Neural-network predictions for real and hypothetical materials.

[ML-r2SCAN+rVV10 shifted to the HSE06 gap] NbSe2Br2 (C2/m, No. 12): birefringence in the long-wavelength limit = 0.214
[ML-r2SCAN meta-GGA] Ba2TaSe3N (Immm, No. 71): predicted hydrostatic deformation potential of the gap (dE_g/dlnV) = 1.45 eV
[ML-r2SCAN meta-GGA] intermetallic Fe3Pt4Sn (I4/mmm, No. 139): ρ_0λ product = 12.7 ×10⁻¹⁶ Ω m²
[ML-r2SCAN meta-GGA] Li2PuMgCrGaS7 (I-4): B/G = 2.56
[ML-r2SCAN meta-GGA] intermetallic Ba5CaAu3 (P2/m, No. 10): interband imaginary permittivity ε″ at 5 eV = 3.84
[ML-r2SCAN meta-GGA] Rb2W3O9(SeO3) (P6_3, No. 173), at 300 K: lattice thermal conductivity κ_L = 1.26 W m-1 K-1
[ML-r2SCAN+rVV10] bismuth strontium telluride (Bi6SrTe10) (R-3m, No. 166): slope of E_g versus pressure = -111 meV/GPa
[ML-HSE06+SOC] junction between AlSb0.125As0.875 and Ge0.4375Si0.5625 (substrate: InP(110)): predicted band gap E_g of AlAs0.875Sb0.125 = 1.61 eV